Sn migration by the vacancy mechanism in BaSn5 [P6/mmm] (path: the easiest) was studied in ML-r2SCAN on a learned potential's paths, where its barrier height for migration equals 0.27 eV. Within ML-r2SCAN+rVV10 on a learned potential's paths, migration of the S vacancy in InAlS3 [Pnma] (ion charge: -2, path: the easiest) is found to have a barrier height for migration of 1.21 eV. Migration of the O vacancy in SrO [Fm-3m] (ion charge: -2, path: the easiest) was studied in ML-r2SCAN+rVV10 on a learned potential's paths, where its barrier height for migration equals 1.62 eV. Interstitial Na (Na_i) diffusion in NaGaSe2 [I-42d] (ion charge: 1, path: the easiest) was studied in ML-r2SCAN+rVV10 on a learned potential's paths, where its barrier height for migration equals 0.09 eV.